Calculated results with some random noise added

Calculations on carbon at an oxygen site next to carbon in place of one oxygen atom in polar orthorhombic HfO2 with approximate HSE06 (remark: a level of C_O–C_O may be missing) yield an energy gain upon C_O(-1) + C_O(0) → C_O–C_O(-1) of 4.31 eV.

Calculations on a nearest-neighbor pair of W substituting for Hf and a La_Hf substitution in HfZrO4 (Pc) (an ordered alloy) with approximate HSE06 yield an energy lowering upon pairing, La_Hf(-1) + W_Hf(+2) → La_Hf–W_Hf(+1) of 0.57 eV.

With approximate HSE06, we obtain for the first-neighbour pair formed by an interstitial F atom and the Ge_Si substitutional defect in diamond cubic Si (Fd-3m) a binding energy (positive if they attract) (Fermi level at the valence band's top) of -0.1 eV.

With approximate HSE06, we obtain for the La_Al-O_i pair in α-Al2O3 (R-3c) a binding energy when E_F lies at the conduction band's bottom of 1.02 eV.